Estimated by a model fitted to DFT

ML-r2SCAN+rVV10 predicts that MgI2 (0001) [P-3m1] deposited on PdF4 (100) [Fdd2] has an ideal work of separation (W_sep) of 0.4 J/m^2.
ML-r2SCAN+rVV10 predicts that CrB4 (100) [Pnnm] deposited on LiF (100) [Fm-3m] (remark: this method failed a lab check: work of separation) has an ideal work of separation (W_sep) of 1.1 J/m^2.
ML-r2SCAN+rVV10 gives I4/mcm Hf2Si(101) on I4/mmm TiGa3(001) an ideal work of separation (W_sep) of 3.31 J/m^2.
ML-r2SCAN+rVV10 gives I41/amd YSi2(001) on P42/mnm TaO2(100) an ideal work of separation (W_sep) of 1.31 J/m^2.
ML-r2SCAN+rVV10 predicts that CoAl (110) [Pm-3m] deposited on CaMg2Sb2 (0001) [P-3m1] (remark: this method failed a lab check: work of separation) has an ideal work of separation (W_sep) of 1.6 J/m^2.
ML-r2SCAN+rVV10 gives InS (010) [Pnnm] deposited on AlAs (110) [F-43m] an ideal work of separation (W_sep) of 1.33 J/m^2.
ML-r2SCAN+rVV10 gives Tb (10-10) [P63/mmc] deposited on WN (10-12) [P-6m2] an ideal work of separation (W_sep) of 4.29 J/m^2.
ML-r2SCAN+rVV10 predicts that Co2B (101) [I4/mcm] deposited on Li (110) [Im-3m] has an ideal work of separation (W_sep) of 2.6 J/m^2.